These calculated values have been blurred a little, so none is exact

{"compound": "hexagonal lanthanum(III) oxide", "space_group": "P3̄m1", "system": "fluorine atom occupying an oxygen lattice site neighboring a strontium atom occupying a lanthanum lattice site (F_O–Sr_La)", "method": "approximate hybrid DFT (HSE06)", "pair binding energy ((F_O-Sr_La)′′ formed from F_O′ + Sr_La′, isolated defects minus complex) [eV]": 0.15}
{"compound": "zirconium orthosilicate", "space_group": "I4₁/amd", "system": "aluminum atom occupying a silicon lattice site neighboring the hydrogen interstitial (Al_Si–Hᵢ)", "method": "approximate hybrid DFT (HSE06)", "pair binding energy (neutral pair from neutral constituents, isolated defects minus complex) [eV]": 5.62}
{"compound": "alpha-quartz silicon dioxide", "space_group": "P3₂21", "system": "boron atom occupying a silicon lattice site neighboring the hydrogen interstitial (B_Si–Hᵢ)", "method": "approximate hybrid DFT (HSE06)", "pair binding energy (neutral pair from neutral constituents, isolated defects minus complex) [eV]": 5.69}
{"compound": "monoclinic gallia", "system": "beryllium atom occupying a gallium lattice site neighboring a titanium atom occupying a gallium lattice site (Be_Ga–Ti_Ga)", "method": "approximate hybrid DFT (HSE06)", "remark": "the host may rearrange around Be_Ga–Ti_Ga(+2)", "pair binding energy ((Be_Ga-Ti_Ga)•• formed from Be_Ga• + Ti_Ga•, isolated defects minus complex) [eV]": -0.09}
{"compound": "ordered Hf₀.₅Zr₀.₅O₂", "space_group": "Pc", "system": "gallium atom occupying a hafnium lattice site neighboring the hydrogen interstitial (Ga_Hf–Hᵢ), an ordered alloy", "method": "approximate hybrid DFT (HSE06)", "pair binding energy ((Ga_Hf-Hᵢ)′′ formed from Ga_Hf′ + Hᵢ′, isolated defects minus complex) [eV]": 0.03}
{"compound": "wurtzite aluminium nitride", "space_group": "P6₃mc", "system": "calcium atom occupying an aluminum lattice site neighboring a silicon atom occupying an aluminum lattice site (Ca_Al–Si_Al)", "method": "approximate hybrid DFT (HSE06)", "pair binding energy ((Ca_Al-Si_Al)•• formed from Ca_Al• + Si_Al•, isolated defects minus complex) [eV]": -0.29}
{"compound": "monoclinic HfO2", "space_group": "P21/c", "system": "Sn on Hf's site next to Ta on Hf's site", "method": "approximate hybrid DFT (HSE06)", "remark": "some electrons of Sn_Hf–Ta_Hf(-3) may be the host's own", "pair binding energy ((Sn_Hf-Ta_Hf)′′′ formed from Sn_Hf′′ + Ta_Hf′, isolated defects minus complex) [eV]": -0.03}
{"compound": "4H-carborundum", "space_group": "P6₃mc", "system": "nitrogen interstitial neighboring the nitrogen interstitial (Nᵢ–Nᵢ)", "method": "approximate hybrid DFT (HSE06)", "remark": "the host may rearrange around N_i–N_i(+2); N_i can rearrange into a lower defect", "pair binding energy ((Nᵢ-Nᵢ)•• formed from Nᵢ• + Nᵢ•, isolated defects minus complex) [eV]": 3.83}
{"compound": "β-trisilicon tetranitride", "system": "silicon-on-nitrogen antisite neighboring a titanium atom occupying a silicon lattice site (Si_N–Ti_Si)", "method": "approximate hybrid DFT (HSE06)", "remark": "some electrons of Si_N–Ti_Si(-3) may be the host's own", "pair binding energy ((Si_N-Ti_Si)′′′ formed from Si_N′ + Ti_Si′′, isolated defects minus complex) [eV]": -0.59}
{"compound": "bixbyite In2O3", "space_group": "Ia-3", "system": "Mg on In's site next to a vacancy of O", "method": "approximate hybrid DFT (HSE06)", "pair binding energy ((Mg_In-V_O)• formed from Mg_In′ + V_O••, isolated defects minus complex) [eV]": 0.99}
{"compound": "BN", "space_group": "F-43m", "system": "interstitial H next to interstitial H", "method": "approximate hybrid DFT (HSE06)", "pair binding energy (neutral pair from neutral constituents, isolated defects minus complex) [eV]": 3.99}
{"compound": "wurtzite GaN", "space_group": "P63mc", "system": "Ge on Ga's site next to P on N's site", "method": "approximate hybrid DFT (HSE06)", "pair binding energy ((Ge_Ga-P_N)• formed from Ge_Ga• + P_N×, isolated defects minus complex) [eV]": -0.15}
{"compound": "HfSiO4", "space_group": "I41/amd", "system": "F on O's site next to Si on Hf's site", "method": "approximate hybrid DFT (HSE06)", "pair binding energy ((F_O-Si_Hf)× formed from F_O• + Si_Hf′, isolated defects minus complex) [eV]": 1.56}
{"compound": "diamond cubic elemental silicon", "system": "substitutional gold neighboring the manganese interstitial (Au_Si–Mnᵢ)", "method": "approximate hybrid DFT (HSE06)", "pair binding energy (neutral pair from neutral constituents, isolated defects minus complex) [eV]": 1.86}
{"compound": "sapphire (aluminium oxide)", "system": "germanium atom occupying an aluminum lattice site neighboring a lanthanum atom occupying an aluminum lattice site (Ge_Al–La_Al)", "method": "approximate hybrid DFT (HSE06)", "pair binding energy (neutral pair from neutral constituents, isolated defects minus complex) [eV]": 0.63}
{"compound": "argutite (germanium oxide)", "system": "gallium atom occupying a germanium lattice site neighboring an antimony atom occupying a germanium lattice site (Ga_Ge–Sb_Ge)", "method": "approximate hybrid DFT (HSE06)", "pair binding energy ((Ga_Ge-Sb_Ge)× formed from Ga_Ge′ + Sb_Ge•, isolated defects minus complex) [eV]": 0.5}